Approximate values: calculated results with some random noise added.

Within the approximate r2SCAN+rVV10 with HSE06 band edges approximation, the VBO (film − the substrate) for the orthorhombic LaBO$_{3}$(101)/monoclinic ScNbO$_{4}$(010) interface takes the value 0.06 eV.
Approximate HSE06 interstitial site energy at the interface, referenced to the main interface site for Na as an interstitial at the interface of Ge on Si(001) (1.69×10¹⁴ per cm²): 0.0 eV.
Next is the (C$_\text{As}$ + Si$_\text{In}$) complex in CuAu-I ordered In$_{0.5}$Ga$_{0.5}$As (alloy in an ordered configuration) (remark: C_As–Si_In(0) can rearrange into a lower defect), where approximate r²SCAN puts the minimum computed energy of the pair at 4.91 Å relative to the pair at its shortest separation (total charge 0) at about 0.1 eV.
If you need the p-type Schottky barrier for the 6H-SiC(0001)/Cu$_{2}$As interface (remark: this method failed its lab check), approximate r2SCAN with HSE06 band edges gives about 1.5 eV.
This section concerns the (Hf$_\text{In}$ + V$_\text{O}$) complex in bixbyite In$_{2}$O$_{3}$ (Ia$\bar{3}$), whose E$_{b}$ (energy cost of separating the pair) for neutral defects in approximate HSE06 is -0.36 eV.
The approximate r2SCAN+rVV10 data give the interfacial cleavage energy for Os(0001) on TiO2(100) (rutile structure) (remark: this method failed a lab check: a work of adhesion's change between two substrates) as about 0.91 J m-2.
For reference, the approximate r2SCAN+rVV10 with HSE06 band edges p-type Schottky barrier for a tetragonal RuO$_{2}$(110)/trigonal ZrSe$_{2}$(0001) stack (remark: this method failed a lab check: a barrier's change between two metals on one substrate) is 0.5 eV.
If approximate dielectric-dependent hybrid + SOC is used for the Ba$_{0.5}$Pb$_{0.5}$Hf$_{0.25}$Ti$_{0.75}$O$_{3}$/PbTiO$_{3}$ interface, coherently strained to (001)-oriented PbTiO$_{3}$ (remark: this method failed a lab check: barrier for electrons), the resulting CBO (second layer − the first layer) is 0.2 eV.
The value we adopt for the approximate HSE06 metastable acceptor level (−/0) above E$_{v}$ of the (As$_\text{Si}$ + Ge$_\text{Si}$) complex in α-quartz SiO$_{2}$ (P3$_{2}$21) is about 4.30 eV.
For the (F$_\text{O}$ + V$_\text{O}$) complex in rutile SnO$_{2}$ (P4$_{2}$/mnm), the metastable double donor level (+/2+) above E$_{v}$ expected from approximate HSE06 is 2.6 eV.
For the (O$_\text{C}$ + P$_\text{C}$) complex in diamond (C), the approximate HSE06 acceptor level (−/0) below E$_{c}$ is 2.45 eV.
Entry for the (F$_\text{O}$ + V$_\text{Sr}$) complex in antiferrodistortive TiSrO$_{3}$ (remark: sensitive to the host's soft mode; the perfect host can distort, which the reference lacks; the host may rearrange around F_O–v_Sr(+2); a lower state of F_O–v_Sr(+2) may be missing): approximate HSE06 metastable double donor level (+/2+) below E$_{c}$ = 2.47 eV.
The VBO (bottom layer − the top layer) obtained with approximate r2SCAN+rVV10 with HSE06 band edges for GeBi2Te4 on PtSe2 (remark: this method failed a lab check: barrier for holes) is about -0.19 eV.
According to approximate r²SCAN, the migration barrier in all three dimensions for the vanadium–vacancy pair moving on the Ru sublattice in hcp Ru (P6$_{3}$/mmc) equals 1.61 eV.
If approximate r²SCAN is used for a largely disordered La$_{3}$Ir/a-ZrO$_{2}$ gate stack, with 2 interfacial O atoms per nm² (remark: a learned potential made the glass), the resulting W$_{sep}$ (unrelaxed) is 4.13 J m-2.
[approximate HSE06] The migration barrier in all three dimensions for diffusion of interstitial Fe in ordered zinc blende Si$_{0.5}$Ge$_{0.5}$ (F$\bar{4}$3m, neutral charge state, unpaired electrons: 2) (remark: The search reached its limit of time before it had tried every likely hop, so a lower path is likelier than usual) is about 1.0 eV.
Note that the approximate r²SCAN partition energy in In$_{0.5}$Ga$_{0.5}$As relative to InP for Se replacing As or P at the interface of In$_{0.5}$Ga$_{0.5}$As grown on InP(001) (areal density 1.43 × 10¹⁴ cm⁻²) is about -0.15 eV.
